compound  symmetry  method  stiffness matrix element C44 [GPa]
barium bismuth oxide Ba3Bi2O6  #139  ML-r2SCAN meta-GGA  20
SrLa5Ga6  Cmmm  ML-r2SCAN meta-GGA  42
manganese magnesium chromium selenide MnMgCr4Se8  #216  ML-r2SCAN meta-GGA  37
HfZrAs  Pna21  ML-r2SCAN meta-GGA  79
hafnium manganese sulfide Hf2MnS4  #12  ML-r2SCAN meta-GGA  48
ScPd2Ag  P4/mmm  ML-r2SCAN meta-GGA  75
intermetallic LaY8Fe5Pt2  #194  ML-r2SCAN meta-GGA  26
barium indium telluride Ba3In2Te6  #146  ML-r2SCAN+rVV10 and r2SCAN  11
intermetallic CaNi2Ga2  #129  ML-r2SCAN meta-GGA  38
intermetallic LaScMg17  #160  ML-r2SCAN meta-GGA  31
Fe3Co3Si2B  #189  ML-r2SCAN meta-GGA  129
intermetallic Pt4Al7  #25  ML-r2SCAN meta-GGA  63
intermetallic SrCa2YPt  #123  ML-r2SCAN meta-GGA  17
intermetallic ScZrMoTc3  #132  ML-r2SCAN meta-GGA  60
intermetallic TaNb2Ir  #131  ML-r2SCAN meta-GGA  92
hafnium neptunium copper nitride Hf6Np2Cu2N5  #63  ML-r2SCAN meta-GGA  105
intermetallic LaIrAgGa5  #44  ML-r2SCAN meta-GGA  34
nickel rhodium selenide Ni2RhSe6  #12  ML-r2SCAN+rVV10  39
FeNi9IrPt13  P4/mmm  ML-r2SCAN meta-GGA  125
In5P3S3  Pmm2  ML-r2SCAN+rVV10 and r2SCAN  21
BaCa2LaTe4  P2/m  ML-r2SCAN+rVV10  37
intermetallic Ba4Ni3Au  #123  ML-r2SCAN meta-GGA  13
Ca2Pt6SiB  #107  ML-r2SCAN meta-GGA  41
HgFeO(PO4)  #9  ML-r2SCAN+U and HSE06  44
intermetallic Nb2Co3Bi3  #47  ML-r2SCAN meta-GGA  25
intermetallic Sr6AgAu  #163  ML-r2SCAN meta-GGA  9
Sr2AuAgIn4  Amm2  ML-r2SCAN meta-GGA  23
C14H26CoO20S2  P-1  ML-r2SCAN+U and HSE06  12
C18H36Nd2O18S6  P-1  ML-r2SCAN+rVV10  13
intermetallic Nb8CuNiAu6  #2  ML-r2SCAN meta-GGA  84
lanthanum rhodium scandium germanide LaRh2ScGe  #129  ML-r2SCAN meta-GGA  21
intermetallic SrInCu2Zn  #119  ML-r2SCAN meta-GGA  25